Machine-learning estimates, not calculations

tetragonal CdZnTe2(100) [zincblende (110)]/cubic NaCl(110) was studied in surrogate r2SCAN+rVV10, where its work of separation equals 0.2 J/m².
cubic SrTl(110)/cubic MgTe2(110) was studied in surrogate r2SCAN+rVV10 (remark: this method failed a lab check: work of separation), where its work of separation equals 1.6 J/m².
Pmmn CuTe(001) on Pnma BaCu2S2(001) was studied in surrogate r2SCAN+rVV10 (remark: this method failed a lab check: work of separation), where its work of separation equals 0.6 J/m².
I4/mmm HfH2(101) on Pmmn Cu3Ge(100) was studied in surrogate r2SCAN+rVV10, where its work of separation equals 2.2 J/m².
Within surrogate r2SCAN+rVV10, tetragonal ZrO2(100)/rhombohedral MgTiO3(01-12) is found to have a work of separation of 2.2 J/m².
ferroelectric orthorhombic ZrO2(100)/rhombohedral BaSiF6(10-10) was studied in surrogate r2SCAN+rVV10, where its work of separation equals 0.8 J/m².
monoclinic Ta6S(001)/FeB-type ZrGe(010) was studied in surrogate r2SCAN+rVV10, where its work of separation equals 4.1 J/m².
Within surrogate r2SCAN+rVV10, orthorhombic Hf3AlN(001)/chalcopyrite AgGaTe2(103) (remark: this method failed a lab check: work of separation) is found to have a work of separation of 2.1 J/m².
cubic LaAlO3(110)/tetragonal HgCdTe2(100) [zincblende (110)] was studied in surrogate r2SCAN+rVV10, where its work of separation equals 0.5 J/m².
Within surrogate r2SCAN+rVV10, cubic Mo3Ga(100)/tetragonal ZnGa2Se4(100) (remark: this method failed a lab check: work of separation) is found to have a work of separation of 2.1 J/m².
Within surrogate r2SCAN+rVV10, P21/m ZrTe3(10-1) on P-3m1 CaI2(0001) (remark: this method failed a lab check: work of separation) is found to have a work of separation of 0.2 J/m².
tetragonal Ti5Te4(100)/orthorhombic Co2Si(100) was studied in surrogate r2SCAN+rVV10, where its work of separation equals 2.7 J/m².
Within surrogate r2SCAN+rVV10, δ-NbN(100)/tetragonal InGaAs2(100) [zincblende (110)] (remark: this method failed a lab check: work of separation) is found to have a work of separation of 1.1 J/m².
Within surrogate r2SCAN+rVV10, orthorhombic PdP2O6(010)/rhombohedral LiRhO2(10-14) is found to have a work of separation of 1 J/m².
Within surrogate r2SCAN+rVV10, anti-ThCr2Si2-type Gd2BiO2(101)/trigonal MgBe2N2(10-11) (remark: this method failed a lab check: work of separation) is found to have a work of separation of 0.6 J/m².
Within surrogate r2SCAN+rVV10, orthorhombic AuSn4(001)/rhombohedral Sb2Te3(0001) (remark: this method failed a lab check: work of separation) is found to have a work of separation of 0.4 J/m².